Compound; Space group; Method; Remark; Result
BaGeTeSe6; P-31c; ML-r²SCAN; -; shear modulus 12.3 GPa
amorphous (Nb2O5)0.94(Y2O3)0.06; -; ML-r2SCAN+rVV10; a learned potential made the glass; formation energy per atom (E_form) -2.90 eV/atom
junction between BaTi0.5Ge0.5O3 and Y0.5Bi0.5ScO3 on a (001) SrHfO3 substrate; -; an ML model of a dielectric-dependent hybrid with spin–orbit coupling; this method failed a lab check; conduction band offset Ec(Y0.5Bi0.5ScO3) − Ec(BaTi0.5Ge0.5O3) 0.92 eV
amorphous (SiO2)0.56(CaO)0.36(MgO)0.08; -; ML-r2SCAN+rVV10; a learned potential made the glass; Young's modulus E 73 GPa